Within ML-DFT-HSE06, glassy Si$_{23.7}$Sr$_{6.2}$Al$_{3.6}$Y$_{2.9}$O$_{63.5}$ (remark: a learned potential made the glass) is found to have an estimated E$_g$ (with band tails) of 5.6 eV. Within ML-r2SCAN+D3, glassy silicon-antimony-tellurium-selenium (20 at.% Si, 4 at.% Sb, 61 at.% Te and 15 at.% Se) (remark: a learned potential made the glass) is found to have an estimated bandgap without tail states of 1.2 eV. Within ML-DFT-r2SCAN, glassy Ge$_{25.6}$Mg$_{15.7}$O$_{42.3}$N$_{16.4}$ (remark: a learned potential made the glass) is found to have an estimated E$_g$ (with band tails) of 2.8 eV. glassy germanium-tellurium (63 at.% Ge and 37 at.% Te) was studied in ML-DFT-HSE06 (remark: a learned potential made the glass), where its estimated bandgap without tail states equals 1.3 eV. glassy Si$_{27.5}$Mg$_{8.7}$O$_{63.8}$ was studied in ML-DFT-r2SCAN (remark: a learned potential made the glass), where its estimated E$_g$ (with band tails) equals 4.5 eV. amorphous Si18Ge5Te41Se36 was studied in ML-r2SCAN+D3 (remark: a learned potential made the glass), where its estimated bandgap without tail states equals 1.4 eV. amorphous Si74Y15Sr11 oxide was studied in ML-DFT-HSE06 (remark: a learned potential made the glass), where its estimated E$_g$ (with band tails) equals 5.7 eV. glassy Si$_{25.9}$Sr$_{12.6}$Sc$_2$O$_{43.4}$N$_{16.1}$ was studied in ML-DFT-HSE06 (remark: a learned potential made the glass), where its estimated E$_g$ (with band tails) equals 4.4 eV. Within ML-DFT-HSE06, glassy Si$_{29.3}$Y$_{6.4}$O$_{56.6}$N$_{7.7}$ (remark: a learned potential made the glass) is found to have an estimated E$_g$ (with band tails) of 5.0 eV. amorphous Sb42Sc29Sr29 oxide was studied in ML-DFT-r2SCAN (remark: a learned potential made the glass), where its estimated E$_g$ (with band tails) equals 3.3 eV. glassy Al$_{19.5}$Sc$_{10.3}$Ti$_5$Si$_{3.4}$O$_{61.7}$ was studied in ML-DFT-r2SCAN (remark: a learned potential made the glass), where its estimated E$_g$ (with band tails) equals 3.3 eV. Within ML-r2SCAN+D3, amorphous As26Sb5Te50Se19 (remark: a learned potential made the glass) is found to have an estimated bandgap without tail states of 1.1 eV.